Predictions of a model fitted to DFT for materials that may not exist (not simulated directly):

β-Y₂O₃/β-Ga₁.₇₅In₀.₂₅O₃ interface on a (010) β-Ga₂O₃ substrate by an ML model of a dielectric-dependent hybrid + SOC (remark: this method failed a lab check) -> electron barrier from the first layer into the second -2.03 eV
bilayer V₂PdSe₆ by ML-r²SCAN+rVV10 (remark: this method failed a lab check) -> work of separation 0.378 J/m²